Output of a DFT surrogate for known or invented materials

| Compound | Space group | Method | mh* [m_e] |
|---|---|---|---|
| Cs₂CuBrF₆ | I4/mmm | ML-r2SCAN+rVV10 | 2.49 |
| C₇H₅BrN₂ | P2₁/c | ML-r2SCAN+rVV10 | 5.4 |